Gd₃(BO₃)Se₃ in P2₁/c / ML-DFT (r2SCAN) / maximum sphere-projected spin moment 7.02 μB
Li₂UO₃ in Cmmm / ML-r2SCAN+U / maximum sphere-projected spin moment 1.68 μB
MnCu₅In₂ in P4/mmm / ML-DFT (r2SCAN) / maximum sphere-projected spin moment 3.90 μB
EuNi₄P₁₂ in Im3̄ / ML-DFT (r2SCAN) / maximum sphere-projected spin moment 6.74 μB
Ta₃CrTe₁₂Ir₂ in I4/mmm / ML-DFT (r2SCAN) / maximum sphere-projected spin moment 2.94 μB
Cu₄ZnSi in Cmcm / ML-DFT (r2SCAN) / maximum sphere-projected spin moment 0.34 μB
SrVW₃ in P4/mbm / ML-r2SCAN+U / maximum sphere-projected spin moment 0.71 μB
BiCo3O8 in R-3m / ML-r2SCAN+U+rVV10 / maximum sphere-projected spin moment 0.89 μB
Cr3Mn2O8 in P-1 / ML-r2SCAN+U / maximum sphere-projected spin moment 3.21 μB
Zn₅Mn in Cmmm / ML-DFT (r2SCAN) / maximum sphere-projected spin moment 3.74 μB
MgFeRuSi in F4̄3m / ML-DFT (r2SCAN) / maximum sphere-projected spin moment 2.31 μB
Y₂Ru₂Ga in Immm / ML-DFT (r2SCAN) / maximum sphere-projected spin moment 0.32 μB
GdIrZn₃ in I4mm / ML-DFT (r2SCAN) / maximum sphere-projected spin moment 7.08 μB
Mn₂Rh₃Au₄ in C2/m / ML-DFT (r2SCAN) / maximum sphere-projected spin moment 4.09 μB
Pd2Rh2Ir3 in C2/m / ML-DFT (r2SCAN) / maximum sphere-projected spin moment 0.39 μB
ScRuSn in P-62m / ML-DFT (r2SCAN) / maximum sphere-projected spin moment 0.30 μB